Properties predicted by machine learning for known or invented materials (not calculations):

According to ML-r²SCAN with HSE06 band edges, interstitial O in GdVO4 in Cmcm (in the growth that favours it most) (remark: further charges may be stable) has an E_form (EF at midgap) of 2.37 eV.
According to ML-r2SCAN, the Lu2Ni2Al (110) surface in Immm has a surface energy per unit area of 1.61 J/m2.
According to ML-r²SCAN+rVV10, the (102) surface of GeZrO4 in P-4m2 has a surface energy per unit area of 1.65 J/m2.
At the ML-r²SCAN+rVV10 level, the Nb2Br (001) surface in C222 shows a surface energy per unit area of 0.20 J/m2.
According to ML-r2SCAN, a neutral F vacancy defect in Ba2BP2Xe2F7 in R3m (fluorine-rich environment) has a ΔEf of 5.90 eV.
At the ML-r²SCAN with HSE06's shift level, a-SiCaON (26.5 at.% Si, 13.7 at.% Ca, 46.1 at.% O and 13.8 at.% N) (remark: a learned potential made the glass; this method failed a lab check) shows an estimated optical gap E_opt from Tauc extrapolation of 5.55 eV.
At the ML-r2SCAN level, the BiGa2Se4 (100) surface in P4/nnc (from the bulk band edges) shows an ionization potential (IP) of 6.37 eV.
At the ML-HSE06 level, amorphous Si69Sr31 oxynitride with 40% N (remark: a learned potential made the glass) shows an estimated bandgap energy with band tails included of 4.13 eV.
At the ML-r2SCAN level, BaSrTa2V2Cu2O14 in Cm shows an estimated bandgap of 1.24 eV.
According to ML-r2SCAN, Cu2CdSnSe2S2 in P42/m (at 300 K) has an isotopically pure lattice thermal conductivity of 2.51 W/m-K.
According to ML-HSE06+SOC, In0.4375Ga0.5625As0.625P0.375/AlAs0.9375P0.0625 on GaAs(001) (remark: this method failed a lab check) has a conduction band offset Ec(AlAs0.9375P0.0625) − Ec(In0.4375Ga0.5625As0.625P0.375) of 0.23 eV.
According to ML-r2SCAN, LiGaSnGeO6 in Cm (remark: without LO-TO splitting) has an ω_max(Γ) of 793 cm-1.
According to ML-r2SCAN, the (2-1-11) surface of AgPd2Se3 in P31m has a vacuum work function of 5.37 eV.
At the ML-r²SCAN+rVV10 level, Bi3O2S2F in I4mm shows a valence-band hole effective mass of 0.73 m_e.
At the ML-r2SCAN level, the manganese–tin anti-site defect pair in MnSn in P6_3/mmc (charge: 0) shows an antisite pair formation energy (nearby sites) of 2.29 eV.
According to ML-r2SCAN, the Ca4Te3 (10-17) surface in R-3m has a vacuum work function of 2.76 eV.
At the ML-r2SCAN level, C9H20N2O4 in Cmc21 shows a B0 of 14.0 GPa.
At the ML model of a dielectric-dependent hybrid+SOC level, the junction between SrxPb1−xSnO3 (x = 0.5) and KTaxSb1−xO3 (x = 0.5) (substrate: SrTiO3(001)) (remark: this method failed a lab check) shows a valence band offset Ev(Sr0.5Pb0.5SnO3) − Ev(KTa0.5Sb0.5O3) of 1.21 eV.
At the ML-HSE06 level, Ge-Se-Te-As-Si glass (28 at.% Se, 14 at.% Te, 12 at.% As and 10 at.% Si, balance Ge) (remark: a learned potential made the glass) shows an estimated Eg excluding tail states of 1.62 eV.
According to ML-r2SCAN, a neutral Hf vacancy defect in Hf2Rh3In2 in R-3m (hafnium-rich environment) has a ΔEf of 3.56 eV.
According to ML-r2SCAN, Ba7SrGa32O56 in C2 has a static dielectric constant of 12.2.
At the ML-HSE06 level, H6CoTi3O10 in P1 shows an estimated bandgap of 3.58 eV.
According to ML-r2SCAN, K2Mg4SiAs2 in I4/mmm has a valence-band hole effective mass of 0.70 m_e.
According to ML-r²SCAN+rVV10, amorphous Nb67B23Ca10 oxide (remark: a learned potential made the glass) has a density of 3.86 g/cm^3.